Machine-learning estimates, not calculations

[surrogate r2SCAN+rVV10] LuMg(100)/Sb2Te3(0001) junction (remark: this method failed a lab check: work of separation): work of separation per unit area = 2.67 J/m²
[surrogate r2SCAN+rVV10] Ni(111)/Ti8C5(01-12) junction: work of separation per unit area = 3.87 J/m²
[surrogate r2SCAN+rVV10] NiSi(111)/AgGaTe2(110) junction (remark: this method failed a lab check: work of separation): work of separation per unit area = 1.54 J/m²
[surrogate r2SCAN+rVV10] ScPt(110)/cubic SrZrO3(110) junction (remark: this method failed a lab check: work of separation): work of separation per unit area = 1.96 J/m²